According to ML-r²SCAN+rVV10, ZnAl2TeS3 (P1) has a vibrational Helmholtz free energy at 50 K of 44.1 meV per atom. At the ML-r²SCAN+U+rVV10 level, K₄MnI₆ (R-3c, No. 167) shows a vibrational Helmholtz free energy at 50 K of 12.8 meV per atom. At the ML-r2SCAN level, HoLaN₂ (P6₃/mmc, No. 194) shows a vibrational Helmholtz free energy at 50 K of 45.5 meV per atom. According to ML-r2SCAN, silver chromium disulfide (AgCrS₂) (R-3m, No. 166) has a vibrational Helmholtz free energy at 50 K of 40.0 meV per atom. At the ML-r²SCAN+rVV10 level, Hg₄BeSe₅ (I-4, No. 82) shows a vibrational Helmholtz free energy at 50 K of 23.3 meV per atom. According to ML-r2SCAN, Mn₅Pt (Cmmm, No. 65) has a vibrational Helmholtz free energy at 50 K of 31.2 meV per atom. According to ML-r2SCAN, Li₆TaTeClO₇ (Pnma, No. 62) has a vibrational Helmholtz free energy at 50 K of 67.1 meV per atom. At the ML-r2SCAN level, Ra₃P₃N₇ (P2/c, No. 13) shows a vibrational Helmholtz free energy at 50 K of 84.2 meV per atom.